Learned estimates of DFT results for known or invented materials.

BiFeLa3 in R3m
functional: ML-r2SCAN+rVV10
predicted E_g: 0.0 eV